Formula; Space group; Functional; Estimated rate of change of the minimum vertical gap with the natural logarithm of volume [eV]
tetragonal magnesium strontium molybdenum nitride (Mg₂SrMoN₄); I-42m; ML-DFT (r2SCAN); -1.38
monoclinic Mg₂PO₄H; C2/c; ML-DFT (r2SCAN); -6.58
rhombohedral strontium hafnium oxide (SrHf₄O₈); R-3m; ML-r²SCAN+U; 1.16
Mg7Sn2Sb2; Cmmm; ML-DFT (r2SCAN); 0.88
BaIH6; C2/m; ML-DFT (r2SCAN); 0.22
rhombohedral CuZnSi₂Sb₄; R3m; ML-DFT (r2SCAN); -1.43
trigonal K₃Nb₃O₁₂B₂; P31m; ML-DFT (r2SCAN); -0.62
orthorhombic sodium cadmium chloride (NaCdCl₃); Pnma; ML-r²SCAN+rVV10; -1.11
triclinic SrB₄O₇; P1; ML-DFT (r2SCAN); -8.08
monoclinic sodium gallium tungsten oxide (NaGaW₂O₈); P2₁; ML-DFT (r2SCAN); -1.48
monoclinic BiP₃O₉; Cc; ML-DFT (r2SCAN); -2.81
tetragonal lithium beryllium iodide (Li₂BeI₄); I4mm; ML-r²SCAN+rVV10; 2.01